Machine-learning estimates, not calculations

[estimated r2SCAN+rVV10] body-centered cubic Na(100)/trigonal CaZn₂As₂(0001) (remark: this method failed a lab check: work of separation): work of interfacial separation = 0.7 J/m²
[estimated r2SCAN+rVV10] AlB2-type ThNi₂(101̄0)/hexagonal ZnS(101̄0) (remark: this method failed a lab check: work of separation): work of interfacial separation = 2.04 J/m²
[estimated r2SCAN+rVV10] cubic NiMnSb(110)/body-centered cubic Ta(100): work of interfacial separation = 3.46 J/m²
[estimated r2SCAN+rVV10] bct In(101)/hexagonal NbSe₂(0001): work of interfacial separation = 0.8 J/m²